compound & space group & case & functional & remark & result \\
\hline
(011) wurtz-stannite Ag$_{2}$CdSiS$_{4}$ surface & - & from the bulk band edges & ML-HSE06 & - & ionization energy 6.08 eV \\
(010) NaGaF$_{4}$ surface & Cmcm & from the bulk band edges & ML-r²SCAN & - & ionization energy 8.57 eV \\
Al$_{2}$Se$_{3}$ & R$\bar{3}$c & interstitial selenium (Se$_\text{i}$) diffusion, path: the easiest & ML-r2SCAN on a learned potential's paths & - & migration energy barrier 0.27 eV \\
(11$\bar{2}$0) NaLuPt$_{6}$Ag$_{2}$B$_{2}$ surface & R3m & - & ML-r²SCAN & - & vacuum work function 4.37 eV \\
Ca0.5Pb0.5HfO3/Y0.5Bi0.5ScO3 on LSAT(001) & - & - & an ML model of a dielectric-dependent hybrid + spin-orbit coupling & this method failed a lab check & barrier height for electrons going from Ca$_{0.5}$Pb$_{0.5}$HfO$_{3}$ to Y$_{0.5}$Bi$_{0.5}$ScO$_{3}$ -0.19 eV \\
BaSrZn$_{2}$O$_{2}$Se$_{2}$ & P3m1 & oxygen-site niobium (Nb$_\text{O}$), in the growth environment that most promotes this defect & ML-r2SCAN with HSE06 band edges & further charges may be stable & formation energy (E$_{F}$ = E$_{g}$/2) 4.87 eV \\
RbBF$_{4}$ & Pnma & native fluorine interstitial (F$_\text{i}$) & ML-DD-RSH-CAM & further charges may be stable & (+1/0) thermodynamic transition level above the valence band edge 2.76 eV \\
ZnMg$_{2}$O$_{3}$ & Cmc2$_{1}$ & temperature: 300 & ML-r²SCAN & - & isotropic average of the lattice thermal conductivity tensor at 300 K without isotopic disorder (phonon Boltzmann equation, r2SCAN meta-GGA) 31.0 W m-1 K-1 \\
MgCdGe$_{2}$P$_{4}$ & I$\bar{4}$ & phosphorus-site carbon (C$_\text{P}$) & ML-DD-RSH-CAM & further charges may be stable & (0/-1) thermodynamic transition level above the valence band edge 0.18 eV \\
CaV$_{2}$O$_{6}$ & R$\bar{3}$ & temperature: 300 & ML-r²SCAN & - & isotropic average of the lattice thermal conductivity tensor at 300 K without isotopic disorder (phonon Boltzmann equation, r2SCAN meta-GGA) 3.3 W m-1 K-1 \\
film of GaAs(100) (F$\bar{4}$3m) on Hf$_{3}$Si$_{2}$(100) (P4/mbm) & - & - & ML-r2SCAN+rVV10 & this method failed a lab check & interfacial work of separation 3.04 J m⁻² \\
Mo$_{2}$MnRh$_{3}$ & Cmmm & - & ML-r²SCAN & - & formation energy -0.21 eV/atom \\